Machine-learning estimates, not calculations

| formula | theory | remark | result |
|---|---|---|---|
| P4/mmm MnIr(112) on Pbcn Mo2C(010) | ML-predicted r2SCAN+rVV10 | - | ideal work of separation (W_sep) 4.31 J m-2 |
| divanadium carbide (110)–lithium (110) interface | ML-predicted r2SCAN+rVV10 | this method has passed no lab check, and failed one on pairs that react | separation work 2.24 J m-2 |
| P63/mmc PdTe(10-10) on Fddd Ag2SO4(001) | ML-predicted r2SCAN+rVV10 | this method failed a lab check: work of separation | ideal work of separation (W_sep) 0.54 J m-2 |
| Pm-3m LaPd3 (111) with a P-3m1 nickel ditelluride (0001) overlayer | ML-predicted r2SCAN+rVV10 | - | ideal work of separation (W_sep) 1.61 J m-2 |
| Cmce LaOS (111) with a P-42_1m barium trisulfide (100) overlayer | ML-predicted r2SCAN+rVV10 | - | ideal work of separation (W_sep) 0.67 J m-2 |
| R-3m barium hexafluoronickelate(IV) (10-10) with a Cmcm titanium disilicide (001) overlayer | ML-predicted r2SCAN+rVV10 | this method failed a lab check: work of separation | ideal work of separation (W_sep) 2.01 J m-2 |
| Pm-3m NdZn (110) with a Pmn2_1 tungsten ditelluride (001) overlayer | ML-predicted r2SCAN+rVV10 | - | ideal work of separation (W_sep) 1.19 J m-2 |
| C2/m indium germanate (010) with a Fm-3m iridium (111) overlayer | ML-predicted r2SCAN+rVV10 | this method failed a lab check: work of separation | ideal work of separation (W_sep) 1.72 J m-2 |
| F-43m ScPtSb(100) on P63/mmc MoS2(0001) | ML-predicted r2SCAN+rVV10 | - | ideal work of separation (W_sep) 0.58 J m-2 |
| Fm-3m Pd(100) on R-3m MoB2(10-14) | ML-predicted r2SCAN+rVV10 | - | ideal work of separation (W_sep) 4.02 J m-2 |
| P4mm barium titanate (210) with a C2/c vanadium tetrasulfide (11-1) overlayer | ML-predicted r2SCAN+rVV10 | - | ideal work of separation (W_sep) 0.5 J m-2 |
| Fm-3m Ni(111) on F-43m ZnTe(111)B | ML-predicted r2SCAN+rVV10 | this method failed a lab check: work of separation | ideal work of separation (W_sep) 1.8 J m-2 |